Rough figures, taken from calculations and perturbed at random

At the approximate DFT-HSE06 level, the F_S-O_S associate in molybdenite (MoS₂) [P6₃/mmc] shows a binding energy (positive if they attract) (F_S(0) + O_S(0) → F_S–O_S(0)) of 0.14 eV.
According to approximate DFT-HSE06, Al on Hf's site next to S on O's site in monoclinic HfO2 [P21/c] (remark: a level of Al_Hf–S_O may be missing) has a binding energy (positive if they attract) (Al_Hf(-1) + S_O(+4) → Al_Hf–S_O(+3)) of 3.94 eV.